C4H12AlLi (#14) | ML-r2SCAN+rVV10 | formation energy per atom: -0.23 eV atom⁻¹
ZnTe/Hg0.3125Zn0.4375Mg0.25Te interface grown on Zn0.3125Mg0.6875Te(001) | ML-HSE06+SOC (remark: this method failed a lab check) | valence band offset (ZnTe relative to Hg0.3125Zn0.4375Mg0.25Te): 0.09 eV
In2GeSe2 (#160) | ML-r²SCAN | predicted band-gap energy: 0.61 eV
Sr0.5Ca0.5HfO3/KNb0.25Sb0.75O3 on Ba0.5Pb0.5Zr0.25Sn0.75O3(001) | an ML model of a dielectric-dependent hybrid+SOC (remark: this method failed a lab check) | conduction band offset (KNb0.25Sb0.75O3 relative to Sr0.5Ca0.5HfO3): -3.80 eV
amorphous C58B34Zr8 | ML-r²SCAN (remark: a learned potential made the glass) | material density: 4.75 g cm⁻³
Ti3CN (01-18) surface (#160) | ML-PBEsol | vacuum work function: 3.44 eV
Ga20Sn2Ge3Sb10O5 (#121) | ML-r2SCAN and r2SCAN+rVV10 | high-frequency dielectric constant ε∞: 15.3
Tl2Mn(H2P2O7)2·2H2O (#2) | ML-r2SCAN+U and HSE06 | low-frequency dielectric constant: 8.4
monolayer α-In2Se3 (tetrahedral In down) on Ru(10-11) | ML-r2SCAN+rVV10 with HSE06 band edges (remark: this method failed a lab check) | n-type barrier height: 0.25 eV
Mg4Cr4Te3SO24 (Pm) | ML-r²SCAN | electron effective mass m*: 9.8 m₀
amorphous SiO2/HfO2 with a mixed-oxide dipole layer (75% Sr, 25% Th) | ML-r²SCAN (remark: a learned potential made the glass; this method failed a lab check; the HfO2 is largely crystalline) | threshold voltage shift: -0.984 V
glassy (HfO2)0.66(TiO2)0.23(MgO)0.11 | ML-r2SCAN with HSE06's shift (remark: a learned potential made the glass; this method failed a lab check) | predicted optical band gap (Tauc): 4.35 eV
Na4Sr2ZnGa2Si3N9 (#186), Si vacancy defect, at the chemical potential limit most favorable to the defect | ML-r2SCAN with HSE06 band edges (remark: further charges may be stable) | defect formation energy at mid-gap: 4.14 eV
glassy (Al2O3)0.653(TeO2)0.347 | ML-r²SCAN (remark: a learned potential made the glass) | static relative permittivity: 10.4
Ni3Rh4 (I4/mmm) | ML-r²SCAN | unscreened plasma frequency: 6.11 eV
crystalline Hf3VN4 deposited on a-HfO2 | ML-r²SCAN (remark: a learned potential made the glass; this method failed a lab check) | effective gate work function φm,eff: 3.58 eV